At the ML-r2SCAN level, Co3Y deposited on HfO2, with 4.5 O/nm² at the interface (remark: a learned potential made the glass; this method failed a lab check) shows an effective work function of 3.74 eV.